Output of a DFT surrogate

ML-DFT (r2SCAN) gives LuThPO6 in I4/mmm a bulk modulus K of 192 GPa.

ML-DFT (r2SCAN) predicts that Sr2LaSnBi2Au30 in Pmmm has a bulk modulus K of 109 GPa.

ML-r2SCAN+rVV10 gives LiAlCoSn in Pmm2 a bulk modulus K of 82 GPa.

ML-DFT (r2SCAN) predicts that La4MgIn3Cu2Pd2 in P-42m has a bulk modulus K of 64 GPa.

ML-DFT (r2SCAN) predicts that K3ScZr2S6 in C2/m has a bulk modulus K of 57 GPa.

ML-DFT (r2SCAN) gives U2Co3Al in R-3m a bulk modulus K of 147 GPa.

ML-DFT (r2SCAN) predicts that Au3HS2O8 in P-1 has a bulk modulus K of 18 GPa.

ML-DFT (r2SCAN) gives hafnium titanate (HfTiO4) in Cmcm a bulk modulus K of 95 GPa.

ML-DFT (r2SCAN) gives InGa3Se5 in P1 a bulk modulus K of 23 GPa.

ML-DFT-PBEsol predicts that HfZr2WFe8 in P-4m2 has a bulk modulus K of 197 GPa.

ML-DFT (r2SCAN) predicts that SiPo3PbS2 in P2/m has a bulk modulus K of 19 GPa.

ML-r2SCAN+rVV10 predicts that Na2CeP2 in P-3m1 has a bulk modulus K of 46 GPa.